Approximate values from a learned model for possibly hypothetical materials

crystal & method & electron Schottky barrier [eV] \\
\hline
Al(001) on LiNbO3(11−20) (lithium niobate structure) & ML-r2SCAN+rVV10 with HSE06 band edges & 0.53 \\
Au (001) in contact with B-type pentoxide-type Nb2O5 (100) & ML-r2SCAN+rVV10 with HSE06 band edges & 0.42 \\
Au(001) on YTaO4(−111) (M′-fergusonite structure) & ML-r2SCAN+rVV10 with HSE06 band edges & 2.30 \\
K (110) in contact with olivine-type BeAl2O4 (100) & ML-r2SCAN+rVV10 with HSE06 band edges & 3.82 \\